These notes report only estimates from a machine-learned model of what the named methods would give, not calculations or measurements. Some random noise has been added.

For the impurity-modified work of separation for iridium oxide (110) coated with ruthenium aluminide (110), with 1.0e15 H atoms per square centimetre at the boundary (remark: not checked against measurements), the ML-r2SCAN meta-GGA value is about 1.1 J/m^2.
In ML-r2SCAN meta-GGA, the segregation energy per atom (most stable interface position minus a position inside the semiconductor) associated with Te on the Si sublattice at the interface of Pt2Sn3 on silicon (111) (remark: an idealized interface) is -1.82 eV.
For the binding energy (positive if they attract) (between neutral defects) of a substitutional Sb impurity at the Al site next to a substitutional O impurity at the As site (Sb_Al–O_As) in B3 aluminum arsenide, ML-HSE06 hybrid DFT yields about 2.30 eV.
What does ML-HSE06 hybrid DFT give for the binding energy of the complex (neutral pair from neutral constituents, positive if bound) of Bi on O's site next to H on O's site in rutile GeO2 (P42/mnm)? 0.52 eV.
